{"formula": "Ra2TaN3", "sg": "Cmcm", "xc": "ML-DFT-r2SCAN", "predicted gap slope with log volume [eV]": 0.21}
{"formula": "Mn6Tl3Br10F5", "sg": "P-1", "xc": "ML-r2SCAN+rVV10", "predicted gap slope with log volume [eV]": 1.23}
{"formula": "Ba2Al6O11", "sg": "Pnnm", "xc": "ML-DFT-r2SCAN", "predicted gap slope with log volume [eV]": -5.80}
{"formula": "K2MgSiTe4", "sg": "I-42m", "xc": "ML-r2SCAN+rVV10", "predicted gap slope with log volume [eV]": 1.28}